Predictions of a model fitted to DFT for real and hypothetical materials (not simulated directly)

Y4Rh7Si6 (space group Im-3m), (211) surface plane by ML-r²SCAN => ΔE_ads(NH3) at the r²SCAN level -1.24 eV
La4CuAg (space group P4/mmm), (100) surface plane by ML-RPBE => E_ad of N using RPBE -2.32 eV
ordered Ba0.5Ca0.5Al3GaBi (space group C2/m), (20-1) surface plane by an ML model of the study of adsorption in HSE06+D4 (starting from r²SCAN's structures) => E_ads(H) from HSE06+D4 -0.24 eV
PrCu2Al2 (space group I4/mmm), (001) surface by an ML model of the study of adsorption in HSE06 (starting from r²SCAN's structures) => energy of adsorption of COOH from the Heyd–Scuseria–Ernzerhof (HSE06) functional -2.15 eV
TiCr2Zr6 (space group P6_222), (11-21) surface plane by ML-RPBE => RPBE adsorption energy of CH3 -0.14 eV
alpha-MoB, (110) surface plane by ML-r²SCAN => E_ad of N using r²SCAN -0.88 eV
CaAl2Si2O8 (space group P-1), (102) surface plane by an ML model of the study of adsorption in HSE06+D4 (starting from r²SCAN's structures) => E_ads(H) from HSE06+D4 1.01 eV
Ba2SmSbO6 (space group Fm-3m), (111) surface plane by ML-RPBE => E_ad of N using RPBE 1.21 eV